TlSrTeBr [R3m]
functional: ML-r²SCAN+rVV10
hole mass: 0.7 m_e

K5Li2Ag2W5S24 [No. 152]
functional: ML-r²SCAN+rVV10
hole mass: 7 m_e